Neural-network predictions for materials that may not exist (not first-principles results)

ML-r²SCAN and r²SCAN+rVV10 run on Na2SiAs2 (space group Ibam) finished: static k value = 12.6
ML-DFT (r2SCAN) run on TiV3N4 (space group Pm-3m) finished: shear modulus = 181 GPa
ML-r²SCAN+rVV10 run on Cd2TeCl3 (space group P3m1) finished: enthalpy of formation = -1.07 eV/atom
ML-DFT (r2SCAN) run on Be3Ti on amorphous HfO2 with 2 O/nm² between them (remark: a learned potential made the glass) finished: work of separation with slabs frozen at the interface geometry = 3.63 J/m²
ML-r²SCAN+rVV10 run on MoSi2N4 monolayer/HfTe2 finished: unrelaxed interfacial cleavage energy = 0.27 J/m²
ML-r²SCAN with HSE06 band edges run on Y2TiO5 (space group Pnma), Nb at the Ti position (NbTi) (remark: further charges may be stable) finished: charge-state transition level (+/0) referenced to the VBM = 4.17 eV
ML-r²SCAN with HSE06 band edges run on V3Sn/6H-SiC(0001) metal-semiconductor junction (remark: this method failed a lab check) finished: Schottky barrier to the conduction band = 0.65 eV
ML-r²SCAN+rVV10 run on K2Cu(CO3)2 (space group P2_1/c) finished: enthalpy of formation = -1.64 eV/atom
ML-r²SCAN+rVV10 run on Pd2ScPb (space group Fm-3m) finished: predicted electronic band gap = 0.00 eV
ML-DFT (r2SCAN) run on BeHgCd2S4 (space group Cc), (010) surface finished: valence band maximum below the vacuum level = 6.26 eV
ML-hybrid DFT (HSE06) run on C14H16N4O4Sn (space group P-1) finished: predicted electronic band gap = 3.77 eV
ML-r²SCAN+rVV10 with HSE06 band edges run on As2TeSe2 (space group Pnma), Te on the As site (TeAs), optimal growth conditions for forming the defect (remark: further charges may be stable) finished: formation energy for E_F in the middle of the band gap = 0.49 eV
ML-DFT (r2SCAN) run on Se-Te-Sn glass (32 at.% Te and 22 at.% Sn, balance Se) (remark: a learned potential made the glass) finished: static relative permittivity = 19.6
ML-DFT (PBEsol) run on Hf6Re2C3N2 (space group Aea2) finished: shear modulus = 165 GPa
ML-r²SCAN+rVV10 run on ZnIn5O8(100) surface (space group F-43m) finished: E_vac − E_F = 3.79 eV
an ML model of a dielectric-dependent hybrid + spin-orbit coupling run on Ba0.5Sr0.5TiO3/AgNbO3 heterostructure, coherently strained to (001)-oriented KSbO3 (remark: this method failed a lab check) finished: barrier height for holes going from Ba0.5Sr0.5TiO3 to AgNbO3 = -0.52 eV
an ML model of a dielectric-dependent hybrid + spin-orbit coupling run on La0.5Bi0.5AlO3/KNbO3 heterostructure, coherently strained to (001)-oriented LaAlO3 (remark: this method failed a lab check) finished: barrier height for electrons going from La0.5Bi0.5AlO3 to KNbO3 = -1.62 eV
ML-DFT (r2SCAN) run on Rh3Au2Al4 (space group I4/mmm) finished: intraband plasma frequency = 5.21 eV
ML-hybrid DFT (HSE06) run on Mg5Al6O14 (space group R3) finished: predicted electronic band gap = 6.79 eV
ML-DFT (r2SCAN) run on Au, dilute S dopant finished: heat of solution with respect to the pure elemental solute = 1.44 eV
ML-r²SCAN+rVV10 run on Te-Se-P-Ge glass (35 at.% Se, 15 at.% P and 6 at.% Ge, balance Te) (remark: a learned potential made the glass) finished: Young's modulus E = 17.0 GPa
ML-DFT (r2SCAN) run on Sr2IrIn6(0001) surface (space group P-3m1) finished: surface energy per unit area = 0.68 J/m²
ML-DFT (r2SCAN) run on SiMgON glass (34.1 at.% Si, 3.8 at.% Mg, 42.2 at.% O and 19.9 at.% N) (remark: a learned potential made the glass) finished: predicted bandgap with tail states = 3.65 eV
ML-HSE06+D3 run on AsSeI (space group R3m) (remark: without LO-TO splitting) finished: highest-frequency Γ mode without LO–TO splitting = 260 cm⁻¹
ML-r²SCAN+rVV10 with HSE06 band edges run on cubic Au(111)/tetragonal Sr2TiO4(001) (remark: this method failed a lab check) finished: Schottky barrier to the conduction band = 1.82 eV
ML-hybrid DFT (HSE06) run on C13H10NO2P(001) surface (space group C2), from the bulk band edges finished: valence band maximum below the vacuum level = 6.19 eV
ML-DFT (r2SCAN) run on Cs6Ta3C2Cl4F23 (space group P2_1/c) finished: enthalpy of formation = -2.90 eV/atom
ML-r²SCAN+U on a learned potential's paths run on calcite-type CrBO3, Cr diffusion via vacancies, ion charge: 3, path: the easiest finished: migration barrier = 3.71 eV
ML-r²SCAN+rVV10 run on YZnInTe3 (space group P-1) (remark: without LO-TO splitting) finished: highest-frequency Γ mode without LO–TO splitting = 198 cm⁻¹
ML-DFT (r2SCAN) run on Ti3SiC2/β-Ga2O3(100) metal-semiconductor junction finished: interface energy per unit area = -3.22 J/m²
ML-r²SCAN+rVV10 run on tantalum zirconium titanium oxide glass (Ta0.49Zr0.34Ti0.17O2.245) (remark: a learned potential made the glass) finished: ΔE_f = -3.28 eV/atom
ML-DFT (r2SCAN) run on BaYHf8MnSe8 (space group Amm2) finished: bulk modulus K = 89 GPa